Surrogate-model predictions for real and hypothetical materials (not simulated directly):

ML-r2SCAN+rVV10 predicts that a-In0.46Bi0.36Ge0.18 (remark: a learned potential made the glass) has a Young modulus of 36.8 GPa.

ML-r2SCAN with HSE06's shift gives melt-quenched amorphous Se0.54As0.36Hf0.1 (remark: a learned potential made the glass; this method failed a lab check) a predicted optical band gap (Tauc) of 1.55 eV.

ML-HSE06 with spin–orbit coupling gives the In0.5625Al0.0625Ga0.375As/InGaAs (62.5% In) heterojunction, strained to InP (001) (remark: this method failed a lab check) a valence band offset (first layer relative to the second layer) of -0.05 eV.

ML-r2SCAN predicts that a ScGa/InGaP2 (001) Schottky junction has an interfacial energy of -0.65 J/m².

ML-r2SCAN gives tetragonal barium indium germanide (BaInGe2) [P4/mmm, tetragonal] a ΔH_f of -0.30 eV atom⁻¹.

ML-r2SCAN+rVV10 gives the Co (10-10)/single-layer GaSe contact an unrelaxed work of adhesion of 0.79 J/m².

ML-PBEsol gives tetragonal tantalum cobalt boride (TaCo2B2) [I4/mmm, tetragonal] a bulk elastic modulus of 314 GPa.

ML-HSE06 predicts that trigonal barium magnesium copper phosphide (Ba3Mg2Cu2P4) [P-3m1, trigonal] has a predicted bandgap of 0.69 eV.